All results below come from a machine-learned surrogate that estimates what the named method would give; none is a calculation or measurement. Some random noise has been added.

The ML-r2SCAN number for the interfacial dopant segregation energy of interstitial S at the boundary between SiGe(001) and a film of Ti (remark: an idealized interface) is -2.72 eV.
In this work, the interfacial dopant segregation energy for the Y3Si5 (AlB2 type with ordered vacancies)/SiGe(110) heterointerface hosting a single Ta interstitial (remark: an idealized interface) at the ML-r2SCAN level is -2.2 eV.
Our ML-r2SCAN estimate of the segregation energy per dopant atom for a single H interstitial at the ScGe/Si(001) interface (remark: an idealized interface) is -1.5 eV.
The ML-r2SCAN functional places the interface segregation energy (lowest-energy interface site minus semiconductor bulk site) for interstitial Pt at the plane of contact between Er3Si5 and Si(110) (remark: an idealized interface) at -3.9 eV.
Our ML-r2SCAN estimate of the best-site segregation energy for an extra Nb atom between lattice sites at the interface that SiGe(001) forms with amorphous La0.6Sc0.4O1.5 (remark: an idealized interface; a learned potential made the glass) is -1.6 eV.
In the ML-r2SCAN description of interstitial Ta at the Si(001) face beneath a layer of Sc2Pt (remark: an idealized interface), the segregation energy (best interface site versus semiconductor bulk, negative values favour pile-up) is -2.58 eV.
